Values estimated by a neural network for real and hypothetical materials (not first-principles results).

According to ML-HSE06 + spin-orbit coupling, Sn/Si0.96875Sn0.03125 on GaAs(001) (remark: this method failed a lab check) has a conduction-band edge of Si$_{0.96875}$Sn$_{0.03125}$ above that of Sn of -0.53 eV.

At the ML model of a learned potential level, amorphous As73Ti15Al12 oxynitride with 33% N shows a ρ of 4.02 g/cc.

According to ML-r2SCAN+rVV10, ML PdSe$_{2}$/TiN(100) has a rigid work of separation of 1.42 J/m2.

At the ML-r2SCAN+rVV10 with HSE06 band edges level, a film of B2 TiTc(100) on cubic CaS(100) (remark: this method failed a lab check) shows an electron injection barrier of 0.52 eV.